Surrogate-model predictions

surrogate HSE06 run on wurtzite AlN, complex of the Sn-on-Al substitution and Y occupying one Al site at nearest-neighbour separation finished: binding energy (positive if they attract) (Fermi level at mid-gap) = -0.02 eV
ML-predicted HSE06 run on α-quartz SiO2, single N atom replacing O adjacent to the Al-on-Si substitution finished: binding energy (positive if they attract) (Fermi level at the conduction band's bottom) = -1.78 eV
ML-estimated HSE06 run on wurtzite GaN [P63mc], Mo on Ga's site next to interstitial N finished: neutral complex dissociation energy = 1.98 eV
ML-predicted HSE06 run on zinc-blende GaAs, Ga interstitial paired with the Zn-on-Ga substitution at nearest-neighbour distance finished: binding energy when E_F lies at mid-gap = 0.93 eV
ML-estimated HSE06 run on monoclinic ZrO2 [P21/c], substitutional La on the Zr site directly beside the In-on-Zr substitution finished: binding energy (positive if they attract) (In_Zr(0) + La_Zr(0) → In_Zr–La_Zr(0)) = 1.27 eV
surrogate HSE06 run on α-Al2O3 [R-3c], As_O-As_O complex finished: pair binding energy at total charge -1 = 1.17 eV
ML-estimated HSE06 run on bulk hexagonal BN, Si_B-Mn_i complex finished: charge-neutral pair binding energy = 2.22 eV
estimated HSE06 run on 4H-SiC [P63mc], complex of the C interstitial and the Pt-on-Si substitution at nearest-neighbour separation finished: binding energy for Pt_Si(0) + C_i(+1) → Pt_Si–C_i(+1) = 2.2 eV
ML-estimated HSE06 run on diamond cubic Si, B on the Si sublattice next to interstitial Li finished: binding energy for all-neutral constituents = 1.48 eV
ML-HSE06 run on rock-salt MgO, Na at a site normally held by Mg adjacent to an extra Be atom between lattice sites finished: stabilization energy of the pair in Na_Mg(-1) + Be_i(0) → Na_Mg–Be_i(-1) = 0.22 eV
ML-estimated HSE06 run on β-Ga2O3, substitutional N on the O site immediately neighbouring the N interstitial finished: pair binding energy (N_O(0) + N_i(0) → N_O–N_i(0)) = 1.61 eV
ML-HSE06 run on cubic Sc2O3 [Ia-3], nearest-neighbor pair of an arsenic atom occupying an oxygen site and aluminum replacing a scandium atom finished: binding energy with pair and constituents neutral = 1 eV
surrogate HSE06 run on cubic Y2O3 [Ia-3], nearest-neighbour pair of Sr at a site normally held by Y and the Y vacancy finished: binding energy (Fermi level at the conduction band's bottom) = -0.69 eV
ML-HSE06 run on hexagonal La2O3, missing lanthanum atom paired with a nickel atom at an interstitial site finished: equilibrium binding energy at mid-gap = 2.08 eV
estimated HSE06 run on monoclinic HfO2, Ti occupying one Hf site directly beside an interstitial Hf atom finished: binding energy of the complex formed via Ti_Hf(-1) + Hf_i(+2) → Ti_Hf–Hf_i(+1) = 1.62 eV
estimated HSE06 run on C [Fd-3m], interstitial Fe atom directly beside Te at a site normally held by C finished: binding energy (positive if they attract) (Te_C(0) + Fe_i(+1) → Te_C–Fe_i(+1)) = 1.65 eV